Estimated by a model fitted to DFT

the hexagonal magnesium(0001)/orthorhombic CsCuO(110) interface was studied in ML-r2SCAN+rVV10 (remark: this method failed a lab check: work of separation), where its work of separation equals 0.23 J/m².
Within ML-r2SCAN+rVV10, the hcp osmium(0001)/tetragonal tantalum dioxide (110) interface is found to have a work of separation of 2.42 J/m².